Machine-learning estimates, not calculations

1. Ti₃AlN(111) on a ZrNi₃(0001) substrate: ML-r2SCAN+rVV10 W_sep 4.1 J m⁻²
2. K₂Se(111) on a SnS₂(0001) substrate: ML-r2SCAN+rVV10 W_sep 0.27 J m⁻²
3. Cr₃C₂(100) on a ZnGeAs₂(100) substrate: ML-r2SCAN+rVV10 (remark: this method failed a lab check: work of separation) W_sep 2.94 J m⁻²
4. TiSe₂(0001) on a BaPd(010) substrate: ML-r2SCAN+rVV10 W_sep 1.24 J m⁻²